Surrogate-model predictions

| formula | functional | remark | work of separation W_sep [J m-2] |
|---|---|---|---|
| IrO₂(101)/InTe(100) | ML-estimated r2SCAN+rVV10 | - | 1.39 |
| CuAu(110)/Zr₅Te₆(101̄0) | ML-estimated r2SCAN+rVV10 | - | 1.65 |
| AlB₂(0001)/NbGe₂(0001) | ML-estimated r2SCAN+rVV10 | - | 3.2 |
| Fm-3m Cu(111) on P6322 BaAl2O4(10-10) | ML-estimated r2SCAN+rVV10 | this method failed a lab check: work of separation | 1.24 |
| K₂PtS₂(011)/NiO(100) | ML-estimated r2SCAN+rVV10 | - | 0.58 |
| ThNi₂(101̄0)/Pt₃Si(101̄) | ML-estimated r2SCAN+rVV10 | - | 3.83 |
| R-3m Bi(01-12) on Pm-3m Fe4N(111) | ML-estimated r2SCAN+rVV10 | - | 2.57 |
| Pt(111)/CrB-type NbB(111) interface | ML-estimated r2SCAN+rVV10 | this method has passed no lab check, and failed one on pairs that react | 4.94 |
| P-43n Ag3PO4(110) on Cmc21 BaZnF4(010) | ML-estimated r2SCAN+rVV10 | - | 0.63 |
| Cu(100)/Tl(101̄0) | ML-estimated r2SCAN+rVV10 | - | 1.75 |
| TiAl(101)/W₅Si₃(100) | ML-estimated r2SCAN+rVV10 | - | 2.95 |
| hexagonal ZnS(0001)A [4H polytype]/Mg₂Si(111) | ML-estimated r2SCAN+rVV10 | - | 0.54 |
| MoP₂(010)/Y₂SiO₅(111̄) | ML-estimated r2SCAN+rVV10 | this method failed a lab check: work of separation | 0.7 |
| Ru(0001)/LaZn₅(0001) | ML-estimated r2SCAN+rVV10 | - | 4.11 |
| Hf₃Si₂(100)/Zr₂Se(110) | ML-estimated r2SCAN+rVV10 | - | 3.98 |
| Ag(100)/Ag₂BaS₂(0001) | ML-estimated r2SCAN+rVV10 | this method failed a lab check: work of separation | 1.15 |
| ScGe₂(010)/LaCuO₂(011̄2) | ML-estimated r2SCAN+rVV10 | this method failed a lab check: work of separation | 1.68 |
| In(101)/NiSi(111) | ML-estimated r2SCAN+rVV10 | - | 2.32 |
| Pnma NiGe(101) on R-3m Pt2Te3(0001) | ML-estimated r2SCAN+rVV10 | - | 1.29 |
| Pmmn Cu3Ge(100) on P63/mmc Mg(10-10) | ML-estimated r2SCAN+rVV10 | - | 1.86 |
| Tm(0001)/Ti₂Se(110) | ML-estimated r2SCAN+rVV10 | - | 2.86 |
| B(101̄1)/Mg₄Nb₂O₉(0001) | ML-estimated r2SCAN+rVV10 | - | 2.53 |
| NbRu(101)/NbAs₂(101̄) | ML-estimated r2SCAN+rVV10 | - | 2.69 |
| ThRh₃(111)/CoGa(110) | ML-estimated r2SCAN+rVV10 | - | 3.47 |